Machine-learning estimates, not calculations

Formula; Theory; Remark; Work of separation W_sep [J m⁻²]
orthorhombic CoB (001) grown on orthorhombic Ag₂SO₄ (001); estimated r²SCAN+rVV10; this method failed a lab check: work of separation; 1.97
cubic CoSi₂ (111) grown on tetragonal CuAlSe₂ (101); estimated r²SCAN+rVV10; this method failed a lab check: work of separation; 1.25
P21/c Pd7Se2(001) on Pnnm Pd2B(101); estimated r²SCAN+rVV10; -; 3.05
tetragonal FePt (001) grown on hexagonal YB₂ (10-11); estimated r²SCAN+rVV10; -; 3.39
Fm-3m VH2(111) on P21/c Ba2TiO4(001); estimated r²SCAN+rVV10; this method failed a lab check: work of separation; 0.44
cubic MgPd (111) grown on tetragonal CuAl₂ (101); estimated r²SCAN+rVV10; -; 3.03
tetragonal CoGa₃ (111) grown on pyrite-type PdAs₂ (111); estimated r²SCAN+rVV10; -; 2.31
Cu₃Au (111) on top of Ti-ended Ti₂AlN (0001); estimated r²SCAN+rVV10; this method has passed no lab check, and failed one on pairs that react; 4.27
Pnma SrRuO3(010) on I-42m Cu2CdGeSe4(001); estimated r²SCAN+rVV10; this method failed a lab check: work of separation; 1.24
Ce (111) on top of SnO₂ (110); estimated r²SCAN+rVV10; this method failed a lab check: a work of adhesion's change between two substrates; 3.18
orthorhombic FeAl₆ (111) grown on hexagonal Tc (0001); estimated r²SCAN+rVV10; -; 4.15
hexagonal YB₂ (11-20) grown on trigonal Si₃N₄ (10-10); estimated r²SCAN+rVV10; this method failed a lab check: work of separation; 2.91
orthorhombic Nb₂C (201) grown on tetragonal CuGaS₂ (101); estimated r²SCAN+rVV10; this method failed a lab check: work of separation; 2.28
inverse perovskite Ti₃InN (100) grown on tetragonal SrTiN₂ (001); estimated r²SCAN+rVV10; this method failed a lab check: work of separation; 1.53
rhombohedral RbSmS₂ (0001) grown on rhombohedral SnSb₂Te₄ (0001); estimated r²SCAN+rVV10; -; 0.27
Os (0001) on top of RuB₂ (210); estimated r²SCAN+rVV10; this method has passed no lab check, and failed one on pairs that react; 4.21
orthorhombic Y₃Ge₅ (010) grown on B1 HoAs (100); estimated r²SCAN+rVV10; -; 1.16
cubic LaMg (100) grown on hexagonal close-packed Lu (0001); estimated r²SCAN+rVV10; -; 1.85
rhombohedral NaHoS₂ (10-14) grown on cubic BaSnO₃ (110); estimated r²SCAN+rVV10; -; 0.9
P6/mmm HfB2(10-11) on P42/nmc ZrO2(100); estimated r²SCAN+rVV10; this method failed a lab check: work of separation; 1.98
FeSi-type PdGa (111) grown on loellingite FeAs₂ (001); estimated r²SCAN+rVV10; this method failed a lab check: work of separation; 2.52
D03-ordered Fe₃Al (110) grown on tetragonal AlInP₂ (100) [zincblende (110)]; estimated r²SCAN+rVV10; this method failed a lab check: work of separation; 2.27
tetragonal YSi₂ (101) grown on orthorhombic ZnGeN₂ (010); estimated r²SCAN+rVV10; this method failed a lab check: work of separation; 2.08
A15 W (111) grown on tetragonal ZrSiSe (001); estimated r²SCAN+rVV10; -; 1.97
CrB-type NiB (010) grown on face-centered cubic Rh (100); estimated r²SCAN+rVV10; -; 4.04
P63/mmc TiSe(10-10) on Pn-3m Ag2O(110); estimated r²SCAN+rVV10; this method failed a lab check: work of separation; 0.97
hexagonal AuSn (10-10) grown on GaSe (0001) (P6₃/mmc); estimated r²SCAN+rVV10; this method failed a lab check: work of separation; 0.28
B1 ThSe (100) grown on trigonal Ta₂C (01-11); estimated r²SCAN+rVV10; -; 1.99
orthorhombic Ru₅Si₃ (110) grown on γ-Ni (111); estimated r²SCAN+rVV10; -; 4.06
P4/nmm ZrS(001) on C2/m SrBi2O4(100); estimated r²SCAN+rVV10; this method failed a lab check: work of separation; 0.38
tetragonal Co₂B (110) grown on orthorhombic PtSi (101); estimated r²SCAN+rVV10; -; 4.03
tetragonal Sr₂Nb₅O₉ (001) grown on hexagonal Ta₂GaC (0001); estimated r²SCAN+rVV10; -; 2.07